Surrogate-model predictions

## cubic SrO(100)/rhombohedral Ba2NF(10-14)
ML-predicted r²SCAN+rVV10 results
work of separation: 0.51 J/m²

## hexagonal CoSn(10-10)/monoclinic Nb6C5(110)
ML-predicted r²SCAN+rVV10 results
work of separation: 3.49 J/m²

## hexagonal Pm(0001)/cubic CdTe(111)A
ML-predicted r²SCAN+rVV10 results
remark: this method failed a lab check: work of separation
work of separation: 1.86 J/m²

## hexagonal Y5Ge3(0001)/cubic V(110)
ML-predicted r²SCAN+rVV10 results
work of separation: 2.96 J/m²

## tetragonal Sn(100)/trigonal BaSb2O6(11-20)
ML-predicted r²SCAN+rVV10 results
remark: this method failed a lab check: work of separation
work of separation: 1.16 J/m²

## Sc(0001)/HfN(110) (rock salt structure)
ML-predicted r²SCAN+rVV10 results
remark: this method has passed no lab check, and failed one on pairs that react
work of separation: 3.88 J/m²

## hexagonal PtSb(10-11)/orthorhombic CaSnO3(010)
ML-predicted r²SCAN+rVV10 results
remark: this method failed a lab check: work of separation
work of separation: 1.21 J/m²

## trigonal BeF2(10-10)/tetragonal Sr2TiO4(110)
ML-predicted r²SCAN+rVV10 results
work of separation: 1.49 J/m²

## K(110)/La-terminated La2SiO5(010) (X1 oxyorthosilicate structure)
ML-predicted r²SCAN+rVV10 results
remark: this method failed a lab check: a work of adhesion's change between two substrates
work of separation: 0.42 J/m²

## cubic AuZn(100)/cubic AgBr(100)
ML-predicted r²SCAN+rVV10 results
remark: this method failed a lab check: work of separation
work of separation: 1.09 J/m²

## P4/mmm TiAl(110) on P-3m1 SrMg2Sb2(0001)
ML-predicted r²SCAN+rVV10 results
remark: this method failed a lab check: work of separation
work of separation: 1.34 J/m²

## CuZn(110)/RuO2(110) (rutile structure)
ML-predicted r²SCAN+rVV10 results
remark: this method has passed no lab check, and failed one on pairs that react
work of separation: 2.01 J/m²

## CuZn(110) on SrO(110) (rock salt structure)
ML-predicted r²SCAN+rVV10 results
remark: this method failed a lab check: a work of adhesion's change between two substrates
work of separation: 1.32 J/m²

## Pnma TiSi(110) on P-3m1 Tm2O2S(01-11)
ML-predicted r²SCAN+rVV10 results
remark: this method failed a lab check: work of separation
work of separation: 1.31 J/m²

## hexagonal Pt2Si3(0001)/hexagonal BN(0001)
ML-predicted r²SCAN+rVV10 results
remark: this method failed a lab check: work of separation
work of separation: 0.47 J/m²

## tetragonal MoSi2(101)/rhombohedral Sr2NBr(0001)
ML-predicted r²SCAN+rVV10 results
remark: this method failed a lab check: work of separation
work of separation: 0.32 J/m²

## trigonal Ti3O(0001)/cubic FeNi3(110)
ML-predicted r²SCAN+rVV10 results
work of separation: 5.64 J/m²

## Pb(001)/HfSi2(111) (C49 structure)
ML-predicted r²SCAN+rVV10 results
remark: this method has passed no lab check, and failed one on pairs that react
work of separation: 1.14 J/m²

## cubic RuAl(110)/GaSe(0001) (P-6m2)
ML-predicted r²SCAN+rVV10 results
remark: this method failed a lab check: work of separation
work of separation: 0.81 J/m²

## cubic YPt3(111)/rhombohedral PtCoO2(0001)
ML-predicted r²SCAN+rVV10 results
work of separation: 5.02 J/m²

## cubic FeNi3(110)/tetragonal Y2BiO2(101)
ML-predicted r²SCAN+rVV10 results
work of separation: 1.74 J/m²

## cubic YMg(100)/monoclinic MoO2(10-1)
ML-predicted r²SCAN+rVV10 results
work of separation: 3.43 J/m²

## cubic CoO(100)/tetragonal Bi2O2Te(112)
ML-predicted r²SCAN+rVV10 results
work of separation: 0.66 J/m²

## Imma BaAg2(112) on Fm-3m YH2(111)
ML-predicted r²SCAN+rVV10 results
work of separation: 1.02 J/m²

## P4132 Nb3Al2C(100) on P21/c TaON(100)
ML-predicted r²SCAN+rVV10 results
remark: this method failed a lab check: work of separation
work of separation: 2.53 J/m²

## cubic BaMoO3(100)/tetragonal BaNb7O9(001)
ML-predicted r²SCAN+rVV10 results
work of separation: 3.08 J/m²

## Pm-3m SrHg(100) on Fm-3m Cu(111)
ML-predicted r²SCAN+rVV10 results
work of separation: 2.07 J/m²

## F-43m YPtSb(110) on P-4m2 AlInAs2(100) [zincblende (110)]
ML-predicted r²SCAN+rVV10 results
work of separation: 1.26 J/m²

## tetragonal ZnGeAs2(110)/orthorhombic CaZrO3(001)
ML-predicted r²SCAN+rVV10 results
work of separation: 1.08 J/m²

## tetragonal PaAs2(001)/tetragonal V5Si3(100)
ML-predicted r²SCAN+rVV10 results
work of separation: 3.15 J/m²

## orthorhombic ScGe(001)/tetragonal CoPt(100)
ML-predicted r²SCAN+rVV10 results
work of separation: 3.84 J/m²

## cubic YbIn(100)/rhombohedral BaSnF6(10-10)
ML-predicted r²SCAN+rVV10 results
remark: this method failed a lab check: work of separation
work of separation: 2.62 J/m²